crystal	symmetry	case	theory	electron work function [eV]
Ir2SrBaN2(110) surface	P-4m2	-	ML-DFT-r2SCAN	2.8
TiN	Fd-3m	(331) surface	ML-DFT-r2SCAN	3.1
Ta6C5(0001) surface	P3112	-	ML-DFT-r2SCAN	4.7
TaTi2(10-12) surface	P-6m2	-	ML-DFT-r2SCAN	3.7